Values estimated by a neural network for real and hypothetical materials (not first-principles results).

According to ML-r2SCAN+rVV10 with HSE06 band edges, Bi$_{2}$Se$_{3}$ monolayer/Nb(110) (remark: this method failed a lab check) has an electron injection barrier of -0.4 eV.

At the ML-DFT-r2SCAN level, strontium rhenium oxide (SrReO$_{4}$) (I4$_{1}$/a, no. 88) shows a modulus of elasticity in shear of 30 GPa.

At the ML-r2SCAN, quasi-harmonic to first order level, HfTi$_{2}$CN$_{2}$ (Immm, no. 71) shows a r2SCAN-calculated average linear thermal expansivity at T = 300 K of 7 ppm/°C.

According to ML-r2SCAN+rVV10, Ce$_{2}$NI$_{3}$ (C2/m, no. 12) has a modulus of elasticity in shear of 13 GPa.

According to ML-r2SCAN+rVV10, the rhombohedral oxyfluoride-structured YOF(0001)–TiAl(101) interface (remark: this method failed a lab check) has a separation work of 0.5 J m-2.

According to ML-r2SCAN with HSE06's shift, amorphous Ga58Al22B15Sn5 oxide (remark: a learned potential made the glass; this method failed a lab check) has a predicted Tauc band gap of 3.9 eV.

According to ML-r2SCAN+rVV10 with HSE06 band edges, InSe monolayer/ZrN(100) (remark: this method failed a lab check) has an electron injection barrier of 0.3 eV.

At the ML-r2SCAN+rVV10 level, a (001)-oriented surface of strontium silicide (Sr$_{2}$Si) (P4$_{2}$/nmc, no. 137) shows an E$_{vac}$ − E$_{VBM}$ of 2.4 eV.

According to ML-DFT-r2SCAN, a (0001)-oriented surface of YTa$_{3}$Pd$_{6}$Pt$_{7}$ intermetallic (R$\bar{3}$m, no. 166) has a surface energy σ of 1.5 J m-2.

According to ML-r2SCAN+rVV10, PtAsTe$_{4}$ (C2/m, no. 12) has a modulus of elasticity in shear of 22 GPa.

According to ML-DFT-r2SCAN, calcium platinum silicide (Ca$_{3}$Pt$_{6}$Si$_{2}$) (Im$\bar{3}$m, no. 229) has a modulus of elasticity in shear of 63 GPa.

At the ML-DFT-r2SCAN level, a solid solution of platinum in tungsten at a temperature of 550 K shows a grain-boundary segregation free energy ΔG$_{seg}$ of -1.8 eV.

At the ML model of a dielectric-dependent hybrid with spin–orbit coupling level, CaSnO3/KTa0.5Nb0.5O3 on Ba0.5Pb0.5TiO3(001) (remark: this method failed a lab check) shows a conduction band discontinuity ΔE$_{c}$ (positive if higher in KTa$_{0.5}$Nb$_{0.5}$O$_{3}$) of -1.0 eV.

At the ML-r2SCAN+rVV10 with HSE06 band edges level, Pm-3m ScPt(110) on F-43m AlSb(100), fit 2 (remark: this method failed a lab check) shows an electron injection barrier of 1.0 eV.

At the ML-DFT-r2SCAN level, a (111)-oriented surface of barium cerium nitride (BaCe$_{4}$N$_{6}$) (Cmmm, no. 65) shows an E$_{vac}$ − E$_{VBM}$ of 3.4 eV.

According to ML-r2SCAN+rVV10, a ZnSe(110) [F$\bar{4}$3m]/KMgF$_{3}$(110) [Pm$\bar{3}$m] stack (remark: this method failed a lab check) has an ideal work of separation (W$_{sep}$) of 0.7 J m-2.

According to ML-r2SCAN+rVV10, cesium gallium tin oxide (CsGaSnO$_{4}$) (Cmcm, no. 63) (temperature: 300) has an isotope-pure κ$_{ph}$ at T = 300 K, averaged over directions (BTE, r2SCAN) of 5 W/m·K.

According to ML-r2SCAN with HSE06 band edges, In on Cu's site in Cu2ZnSiTe3S (Cm) (in the growth that favours it most) (remark: further charges may be stable) has a midgap formation energy of 1.9 eV.

According to ML-DFT-r2SCAN, a (110)-oriented surface of platinum silicide (PtSi) (Pnma, no. 62) has a surface energy σ of 1.3 J m-2.

At the ML-DFT-r2SCAN level, lanthanum hafnium gallium nitride (La$_{2}$Hf$_{6}$GaN$_{11}$) (R3c, no. 161) shows a m$_{e}$* of 0.8 mₑ.

At the ML model of a dielectric-dependent hybrid with spin–orbit coupling level, NaNbO$_{3}$/K$_{0.5}$Na$_{0.5}$Ta$_{0.25}$Nb$_{0.75}$O$_{3}$ grown on SrSnO$_{3}$(001) (remark: this method failed a lab check) shows a valence band discontinuity ΔE$_{v}$ (positive if higher in NaNbO$_{3}$) of 0.0 eV.

According to ML-HSE06+D3, gallium aluminum phosphide (GaAl$_{26}$P$_{27}$) (F$\bar{4}$3m, no. 216) has a static k value of 9.

At the ML-DFT-r2SCAN level, Sr$_{3}$Cu$_{5}$Ge$_{5}$C$_{2}$ (P3m1, no. 156) shows an intrinsic resistivity at 300 K of 28 μΩ·cm.

At the ML-DFT-r2SCAN level, Sc$_{6}$Cu$_{5}$In intermetallic (Cmmm, no. 65) shows a bulk modulus of 91 GPa.